Machine-learning estimates, not calculations

Crystal, Method, Work of separation (WoS) [J m-2]
I4/mmm Y2BiO2(001) on Pm-3m BaMoO3(100), ML-estimated r²SCAN+rVV10, 2.39
Cmcm CrB(111) on P4/mcc TaTe4(100), ML-estimated r²SCAN+rVV10, 1.01